| formula | space group | system | functional | antisite pair formation energy (nearby sites) [eV] |
|---|---|---|---|---|
| cubic PtAl | Pm3̄m, No. 221 | Al–Pt exchange defect, charge: 0 | ML-DFT (r2SCAN) | 2.29 |